## InTa on an a-ZrO2 substrate
ML-DFT (r2SCAN) results
remark: a learned potential made the glass
unrelaxed work of separation: 0.72 J/m^2

## crystalline SnZr on an a-HfO2 substrate, with 7 interfacial O atoms per nm²
ML-DFT (r2SCAN) results
remark: a learned potential made the glass
unrelaxed work of separation: 3.36 J/m^2

## Ti3La on an a-HfO2 substrate, with 4.5 interfacial O atoms per nm²
ML-DFT (r2SCAN) results
remark: a learned potential made the glass
unrelaxed work of separation: 3.41 J/m^2

## largely disordered N on an a-Al2O3 substrate, with 4.5 interfacial O atoms per nm²
ML-DFT (r2SCAN) results
remark: a learned potential made the glass
unrelaxed work of separation: 2.84 J/m^2

## Ru3Ir on an a-Al2O3 substrate
ML-DFT (r2SCAN) results
remark: a learned potential made the glass
unrelaxed work of separation: 1.62 J/m^2

## Cd3Zr on an a-HfO2 substrate
ML-DFT (r2SCAN) results
remark: a learned potential made the glass
unrelaxed work of separation: 1.34 J/m^2

## largely disordered BeW on an a-ZrO2 substrate
ML-DFT (r2SCAN) results
remark: a learned potential made the glass
unrelaxed work of separation: 3.45 J/m^2

## BiW on an a-HfSiO4 substrate
ML-DFT (r2SCAN) results
remark: a learned potential made the glass
unrelaxed work of separation: 0.13 J/m^2

## crystalline TaTiC2 on an a-ZrO2 substrate
ML-DFT (r2SCAN) results
remark: a learned potential made the glass
unrelaxed work of separation: 1.85 J/m^2

## La3Hf on amorphous SiO2
ML-DFT (r2SCAN) results
remark: a learned potential made the glass
unrelaxed work of separation: 2.88 J/m^2

## crystalline Nb3InN4 on an a-ZrO2 substrate
ML-DFT (r2SCAN) results
remark: a learned potential made the glass
unrelaxed work of separation: 1.68 J/m^2

## NbPt on an a-HfO2 substrate
ML-DFT (r2SCAN) results
remark: a learned potential made the glass
unrelaxed work of separation: 2.95 J/m^2

## GaSr on an a-HfO2 substrate
ML-DFT (r2SCAN) results
remark: a learned potential made the glass
unrelaxed work of separation: 2.27 J/m^2

## Nb3Al on amorphous HfO2
ML-DFT (r2SCAN) results
remark: a learned potential made the glass
unrelaxed work of separation: 2.47 J/m^2

## RuGa on an a-SiO2 substrate
ML-DFT (r2SCAN) results
remark: a learned potential made the glass
unrelaxed work of separation: 0.20 J/m^2

## crystalline TaAuN2 on an a-ZrO2 substrate
ML-DFT (r2SCAN) results
remark: a learned potential made the glass
unrelaxed work of separation: 1.78 J/m^2

## crystalline Cr3Al on an a-HfO2 substrate
ML-DFT (r2SCAN) results
remark: a learned potential made the glass
unrelaxed work of separation: 2.73 J/m^2

## Rh3Ti on an a-SiO2 substrate
ML-DFT (r2SCAN) results
remark: a learned potential made the glass
unrelaxed work of separation: 1.00 J/m^2

## MoSr on amorphous SiO2
ML-DFT (r2SCAN) results
remark: a learned potential made the glass
unrelaxed work of separation: 2.55 J/m^2

## crystalline W3ScN4 on an a-HfO2 substrate, with 4.5 interfacial O atoms per nm²
ML-DFT (r2SCAN) results
remark: a learned potential made the glass
unrelaxed work of separation: 4.53 J/m^2

## crystalline Ta3NiN4 on an a-Al2O3 substrate, with 2 interfacial O atoms per nm²
ML-DFT (r2SCAN) results
remark: a learned potential made the glass
unrelaxed work of separation: 2.01 J/m^2

## Be3Co on an a-HfO2 substrate
ML-DFT (r2SCAN) results
remark: a learned potential made the glass
unrelaxed work of separation: 3.38 J/m^2

## crystalline W3YN4 on an a-HfO2 substrate
ML-DFT (r2SCAN) results
remark: a learned potential made the glass
unrelaxed work of separation: 2.06 J/m^2

## Ru3Rh on an a-Al2O3 substrate, with 4.5 interfacial O atoms per nm²
ML-DFT (r2SCAN) results
remark: a learned potential made the glass
unrelaxed work of separation: 1.66 J/m^2